Estimates, from a fitted model

Columns: ML-estimated refractive index; ML-estimated modulus of compression [gigapascals]; ML-estimated volume per atom [Å³ per atom]; ML-estimated energy gap [electron-volts]; ML-estimated shear modulus [GPa]
O$_{0.15}$S$_{0.85}$ | 2.09 9 24.0 2.7 6.4
Na$_2$Sr$_2$S$_3$O$_{12}$ | 1.56 50 13.23 7.4 24.1
Tb$_3$Ga$_5$O$_{8.4}$Te$_{3.6}$ [Ia$\bar{3}$d] | 2.53 90 17.43 1.9 38.7
AlInFeP3 | 3.87 80 18.40 0.60 44.8
lutetium yttrium vanadium oxide (Lu$_{0.4}$Y$_{0.6}$VO$_4$) | 2.01 140 13.16 3.7 53
NdBi2S4Cl | 3.15 51 24.4 1.3 26.2
AsF3 | 1.47 9 16.48 6.2 7.0
Cd$_3$NiTe$_2$I$_3$Br | 2.53 21 32.5 1.7 9.5
PCCl | 1.82 7.4 24.2 4.2 4.09
Ga2Se2O | 2.34 38 22.3 2.7 21.2
CaH$_2$NClO$_3$ | 1.61 28 12.65 4.2 12.4
PH$_4$CoCl$_3$ | 1.81 17 15.10 3.5 10.4
TeO [Pm-3m] | 2.13 70 17.45 1.8 36.8
sodium calcium yttrium fluoride (Na$_2$CaYF$_7$) | 1.40 60 13.36 10.2 28.9
barium zirconium titanium oxide (BaZrTi$_3$O$_9$) | 2.21 130 12.83 3.4 65
Na$_8$MoS$_4$N$_2$ | 2.03 28 20.5 2.1 15.9
CuH12SO10 | 1.51 27 8.64 3.6 13.5
Sr0.175Mn0.273Ag0.0166Pb0.5354F2 | 1.64 64 15.45 4.9 24.7
rubidium silver cobalt chloride (Rb$_3$AgCoCl$_6$) | 1.65 20 28.2 3.2 8.6
Mg2.85Cd0.15I2O8 | 1.83 57 13.73 4.2 32.7
BeAl$_{1.9917}$Cr$_{0.002}$Os$_{0.0047}$Fe$_{0.0016}$O$_4$ | 1.73 250 8.12 7.1 161
MnGeSe$_{0.06}$O$_{2.94}$ | 1.90 140 12.05 3.6 56
Cs$_2$MnSe$_2$O$_6$ | 1.77 38 18.17 4.1 18.9
copper gallium indium selenide (CuGa$_{0.7}$In$_{0.3}$Se$_2$) | 2.98 63 22.5 1.4 26.8